The following values are all machine-learning estimates of the named functional's results, rather than calculations or measurements. Some random noise has been added.

For an interface holding Cr at 3/4 monolayer coverage between CuPd(110) and spinel-type ZnGa2O4(001) (remark: this method failed a lab check: a work of adhesion's change between two substrates), we find the ML-estimated r2SCAN+rVV10 work of separation after relaxation to be 2.6 J/m2.
Modelling the V3Ge (relaxed from COD 1538974)/Si(001) interface with substitutional As on the Si site (remark: an idealized interface) with ML-estimated r2SCAN, one finds that the interfacial dopant segregation energy is -0.5 eV.
Evaluating the neutral-interstitial binding energy for an interstitial H atom attached to the Mg4V cluster in Ge (Fd-3m) with ML-estimated HSE06 gives about 2.47 eV.
System: a vacancy with one Al and three Se on neighbouring lattice sites in Si; functional: ML-estimated HSE06; total binding energy (energy released on assembling the neutral cluster from isolated neutral defects): 8.7 eV.
For reference, the ML-estimated r2SCAN separation energy per unit area (after relaxation, impurity kept on the side that minimizes the energy) for the interface between Fe(110) and bixbyite-type Sc2O3(110) containing Mg at a coverage of 1/4 ML (remark: not checked against measurements) is about 2.0 J/m2.
For YPb3 on Ge(001) with an extra Ag atom between lattice sites at the interface (remark: an idealized interface), ML-estimated r2SCAN gives the bulk-to-interface transfer energy (dopant energy at the best interface site minus that in the semiconductor) as about -2.29 eV.
For a pair of adjacent defects in ZrSiO4 comprising Ru at a site normally held by Zr and vanadium at an interstitial site, the ML-estimated HSE06 pair binding energy (neutral charge states, negative if unbound) is about 7.73 eV.
Checked the ML-estimated r2SCAN energy of segregation (dopant at the optimal interface site minus dopant in the semiconductor) for an interstitial C atom in the interfacial region of Ir/Si(111) (remark: an idealized interface) and got -2.5 eV.
For the CuPd(110)/WO3(010) (monoclinic tungsten trioxide structure) boundary decorated with C at an areal density of 10.8 nm^-2 (remark: this method failed a lab check: a work of adhesion's change between two substrates), the relaxed adhesion energy (work per area to split the interface, minimized over which surface keeps the impurity) at the ML-estimated r2SCAN+rVV10 level of theory is 0.7 J/m².
The relaxed work of separation (cost per unit area of detaching the film, with the impurity on the more favourable face) that ML-estimated r2SCAN+rVV10 assigns to a layer of Sc(0001) on a substrate of MgAl2O4(001) (spinel structure) with 1.2e15 atoms/cm² of H sandwiched between them (remark: this method failed a lab check: a work of adhesion's change between two substrates) is 1.1 J/m2.
As for the ZrSi2 (C49)/SiGe(001) interface with the Zn_i defect (remark: an idealized interface), the bulk-to-interface segregation energy with ML-estimated r2SCAN comes out at -1.8 eV.
At the ML-estimated r2SCAN level, the segregation energy for the Ta_i defect where Ru meets Ge(001) (remark: an idealized interface) is -2.92 eV.
If you need the binding energy of the added interstitial for the defect in Ge made by adding one Na atom in an interstitial position to the dopant-decorated vacancy Bi2V (remark: all defects neutral), ML-estimated HSE06 gives 0.51 eV.
The ML-estimated HSE06 interstitial trapping energy (energy before capture minus energy after, neutral charge states throughout) for O at an interstitial site attached to a monovacancy with three As substituted in its first shell in Si (Fd-3m) is 1.7 eV.
